{"formula": "Li3Cu2O4", "sg": "C2/m", "xc": "ML-DFT (r2SCAN)", "ΔEf [eV per atom]": -1.42}
{"formula": "thallium ruthenium fluoride (TlRuF5)", "sg": "C2/c", "xc": "ML-DFT (r2SCAN)", "ΔEf [eV per atom]": -1.98}
{"formula": "gadolinium tungstate", "sg": "Pbcn", "xc": "ML-r2SCAN+U", "ΔEf [eV per atom]": -2.77}
{"formula": "ScCoCuPt", "sg": "Cmmm", "xc": "ML-DFT (r2SCAN)", "ΔEf [eV per atom]": -0.53}
{"formula": "iron niobium oxide (Fe3NbO8)", "sg": "Cm", "xc": "ML-r2SCAN+U", "ΔEf [eV per atom]": -1.85}
{"formula": "VRh2Zn", "sg": "P4/mmm", "xc": "ML-DFT (r2SCAN)", "ΔEf [eV per atom]": -0.49}
{"formula": "Li-Ca-Ir-Fe compound LiCaIrFe", "sg": "F-43m", "xc": "ML-r2SCAN+rVV10", "ΔEf [eV per atom]": -0.02}
{"formula": "CsYHf2O6", "sg": "P-4", "xc": "ML-r2SCAN+U", "ΔEf [eV per atom]": -3.51}
{"formula": "Ba3LaHf2Ti2N8", "sg": "C2/m", "xc": "ML-r2SCAN+rVV10", "ΔEf [eV per atom]": -1.61}
{"formula": "bismuth indium telluride (Bi2In4Te9)", "sg": "P2_1/m", "xc": "ML-HSE06+D3", "ΔEf [eV per atom]": -0.32}
{"formula": "Nb-V-W-Mo compound NbVWMo2", "sg": "P4/mmm", "xc": "ML-DFT (r2SCAN)", "ΔEf [eV per atom]": -0.06}
{"formula": "Sr9Ta2Fe6Ir6C5", "sg": "C2/c", "xc": "ML-DFT (r2SCAN)", "ΔEf [eV per atom]": -0.21}
{"formula": "gold chromium manganese sulfide (AuCrMnS3)", "sg": "Cmcm", "xc": "ML-DFT (r2SCAN)", "ΔEf [eV per atom]": -0.73}
{"formula": "Mg-Rh-Al compound Mg2Rh3Al5", "sg": "C2/c", "xc": "ML-DFT (r2SCAN)", "ΔEf [eV per atom]": -0.71}
{"formula": "CsAlCd2I7", "sg": "C2/m", "xc": "ML-r2SCAN+rVV10", "ΔEf [eV per atom]": -0.89}
{"formula": "ZnGa2CuAg4", "sg": "Fm-3m", "xc": "ML-DFT (r2SCAN)", "ΔEf [eV per atom]": 0.05}